# ML estimates for materials that may not exist (not simulated directly)

Calculations on FeLaGe [P-1] with ML-r²SCAN yield an intrinsic resistivity at 300 K of 200 μΩ cm.
Calculations on CaAl2N3 [P-3m1] with ML-r²SCAN yield an intrinsic resistivity at 300 K of 53 μΩ cm.
Calculations on Pd$_4$NiAl$_3$Sr$_2$ [Pm-3m] with ML-r²SCAN yield an intrinsic resistivity at 300 K of 18 μΩ cm.
With ML-PBEsol+SOC, we obtain for Ga$_3$AuMg$_3$ [C2/m] an intrinsic resistivity at 300 K of 19 μΩ cm.
With ML-PBEsol+SOC, we obtain for Ni$_5$Ba [P6/mmm] an intrinsic resistivity at 300 K of 23 μΩ cm.
With ML-r²SCAN, we obtain for Ti$_3$O [P6$_3$22] an intrinsic resistivity at 300 K of 89 μΩ cm.
With ML-GGA-PBEsol, we obtain for In$_7$ZrN$_3$ [P-4m2] an intrinsic resistivity at 300 K of 25 μΩ cm.
Calculations on Pd2MnSn [I-4m2] with ML-GGA-PBEsol yield an intrinsic resistivity at 300 K of 13 μΩ cm.
Calculations on InSc$_3$Y$_4$ [R-3m] with ML-r²SCAN yield an intrinsic resistivity at 300 K of 121 μΩ cm.
Calculations on Sn$_2$ScTaY$_2$ [P-4m2] with ML-GGA-PBEsol yield an intrinsic resistivity at 300 K of 63 μΩ cm.
Calculations on Bi$_5$BeHf$_3$ [Imma] with ML-r²SCAN yield an intrinsic resistivity at 300 K of 57 μΩ cm.
Calculations on Al$_6$Mn$_6$La [Imm2] with ML-r²SCAN yield an intrinsic resistivity at 300 K of 110 μΩ cm.
Calculations on Sn$_4$PtLa$_2$ [Amm2] with ML-r²SCAN yield an intrinsic resistivity at 300 K of 43 μΩ cm.
With ML-r²SCAN, we obtain for Pt$_4$Pd$_3$ [R-3] an intrinsic resistivity at 300 K of 20 μΩ cm.
With ML-r²SCAN, we obtain for Pd5CuAl4 [P4/mmm] an intrinsic resistivity at 300 K of 9 μΩ cm.
Calculations on Y$_5$S$_7$ [C2/m] with ML-r²SCAN yield an intrinsic resistivity at 300 K of 77 μΩ cm.
Calculations on Ir$_2$W$_5$B$_{14}$ [Cmcm] with ML-r²SCAN yield an intrinsic resistivity at 300 K of 19 μΩ cm.
Calculations on MoYN$_2$ [C2/m] with ML-r²SCAN yield an intrinsic resistivity at 300 K of 102 μΩ cm.
With ML-r²SCAN, we obtain for NiScHo [Pnma] an intrinsic resistivity at 300 K of 98 μΩ cm.
Calculations on CuY$_6$S$_5$ [C2/m] with ML-r²SCAN yield an intrinsic resistivity at 300 K of 50 μΩ cm.
Calculations on Ga$_4$Ir$_2$Pd [R-3m] with ML-r²SCAN yield an intrinsic resistivity at 300 K of 16 μΩ cm.
With ML-r²SCAN, we obtain for AuCu$_{32}$Zn$_6$Lu$_3$La$_9$ [R-3] an intrinsic resistivity at 300 K of 78 μΩ cm.
With ML-GGA-PBEsol, we obtain for MoSn$_5$Co$_6$Nb$_2$Ta [P6$_3$mc] an intrinsic resistivity at 300 K of 131 μΩ cm.
Calculations on Zn2CuSi3 [P4mm] with ML-GGA-PBEsol yield an intrinsic resistivity at 300 K of 9 μΩ cm.
With ML-r²SCAN, we obtain for Ga$_7$Pt$_3$ [Im-3m] an intrinsic resistivity at 300 K of 21 μΩ cm.
With ML-r²SCAN, we obtain for Sc$_4$Pt$_3$Ni [P2$_1$/m] an intrinsic resistivity at 300 K of 21 μΩ cm.
Calculations on Zn$_5$Au$_5$Pd$_2$ [C2/m] with ML-r²SCAN yield an intrinsic resistivity at 300 K of 8 μΩ cm.
With ML-r²SCAN, we obtain for GaV$_4$AsN$_2$ [P2$_1$] an intrinsic resistivity at 300 K of 73 μΩ cm.
With ML-r²SCAN, we obtain for GaSc$_3$O [Pm-3m] an intrinsic resistivity at 300 K of 33 μΩ cm.
With ML-GGA-PBEsol, we obtain for Cu$_{11}$As$_3$ [Amm2] an intrinsic resistivity at 300 K of 20 μΩ cm.
Calculations on Sn$_2$FeTa$_6$ [P-62m] with ML-r²SCAN yield an intrinsic resistivity at 300 K of 71 μΩ cm.
With ML-r²SCAN, we obtain for TaAlO$_2$ [P6$_3$/mmc] an intrinsic resistivity at 300 K of 22 μΩ cm.